# Estimates from a network trained on simulations (not simulated directly)

Calculations on PtBi on SiGe(001) with ML-r2SCAN with HSE06 band edges (remark: this method failed a lab check) yield an electron barrier of 0.83 eV.
Calculations on a film of SnSe(100) (Pnma) on MgSe(100) (Fm-3m) with ML-r2SCAN+rVV10 with HSE06 band edges yield a valence offset (film less substrate) of 0.73 eV.